In4 O24 W7 [P-1, no. 2] by ML-r2SCAN+U → hole effective mass 3.4 m_0
HfV3(SeO4)6 [R3] by ML-r2SCAN → hole effective mass 22.4 m_0
As4 O11 Ta2 [P-1, no. 2] by ML-r2SCAN → hole effective mass 4.9 m_0
Ac2 Na1 O6 Sb1 [P2_1/c, no. 14] by an ML model of a calculation of effective masses (r2SCAN on HSE06's structure, without spin-orbit coupling) → average hole effective mass 4.3 m_0
Na3(CO3)Cl [R-3c] by ML-r2SCAN → hole effective mass 9.0 m_0
C8H18N3OP [P-1, no. 2] by ML-r2SCAN+rVV10 → hole effective mass 10.9 m_0
V2CoB9H25C20 [P-1, no. 2] by ML-r2SCAN+rVV10 → hole effective mass 9.2 m_0
C6 Hf1 N6 Ru1 [Fm-3m, no. 225] by ML-r2SCAN → hole effective mass 1.96 m_0
MgSeO3 [R-3] by ML-r2SCAN+U → hole effective mass 3.08 m_0
calcium nitride (Ca3N2) [P6_3/mmc, no. 194] by ML-r2SCAN → hole effective mass 2.05 m_0
Al1 Hf1 Te3 [R-3, no. 148] by ML-r2SCAN+rVV10 → hole effective mass 0.69 m_0
KYMgBr6 [P-31c] by ML-r2SCAN+rVV10 → hole effective mass 4.8 m_0
C5H5CuN4 [P6_3mc, no. 186] by ML-r2SCAN, averaged at 300 K, over all directions → average hole effective mass 5.5 m_0
F6 Li4 Ni1 [P3m1, no. 156] by ML-r2SCAN+U → hole effective mass 17.9 m_0
B9 Cs2 K1 O18 Zn3 [P31m, no. 157] by ML-r2SCAN → hole effective mass 8.6 m_0
O11 Se2 Ta2 [P-1, no. 2] by ML-r2SCAN+rVV10 → hole effective mass 6.6 m_0